Rough figures, taken from calculations and perturbed at random

Crystal  Symmetry  System  Functional  Remark  Result
α-quartz SiO2  -  single Ga atom replacing Si paired with Ga on the Si sublattice at nearest-neighbour distance  approximate HSE06  -  E(-1/-2) − E_VBM 3.27 eV
Ni  -  Co_Ni-V_Ni pair, fcc  approximate r2SCAN  -  long-range migration barrier (in all three dimensions) 1.18 eV
4H-SiC  P6$_{3}$mc  complex of a carbon-on-silicon antisite defect and vanadium incorporated on the silicon sublattice  approximate HSE06  -  acceptor level (0/1-) below E$_{c}$ 1.16 eV
hexagonal La2O3  -  nearest-neighbour pair of the La vacancy and a single Zr atom replacing La  approximate HSE06  -  energy lowering upon pairing, Zr_La(+1) + v_La(-3) → Zr_La–v_La(-2) 0.22 eV
monoclinic HfO2  P21/c  Lu substituting for Hf directly beside the Sc_Hf substitutional defect  approximate HSE06  -  pair binding energy (Lu_Hf(-1) + Sc_Hf(-1) → Lu_Hf–Sc_Hf(-2)) -0.32 eV
GeO2  -  S on interstitial sites, q = 0, α-quartz  approximate r2SCAN  -  energy barrier for diffusion (excluding formation) (along [0 0 1]) 1.21 eV
CuAu-type InGaAs2  -  complex of Si at an In site and a missing Ga atom, an ordered alloy  approximate HSE06  Si_In–v_Ga(0) may not be converged; Si_In–v_Ga can rearrange into a lower defect; v_Ga can rearrange into a lower defect  binding energy (attraction positive) for Si_In(+1) + v_Ga(-1) → Si_In–v_Ga(0) 0.18 eV
GaP  -  diffusing Ta interstitials [+2], zinc-blende, unpaired electrons: 3  approximate r2SCAN  If the spin changes on the way, to 1 unpaired electrons, the barrier in r2SCAN could be as low as 1.89 eV; If the spin changes on the way, to 1 unpaired electrons, the barrier in HSE06 could be as low as 2.06 eV  migration barrier (in all three dimensions) 2.24 eV